# ML estimates for possibly hypothetical materials (not first-principles results)

Q: What does ML-r2SCAN+rVV10 give for Ba3SnTe4(102) surface in Pmmm, No. 47?
A: The ionization potential (IP) is 4.21 eV.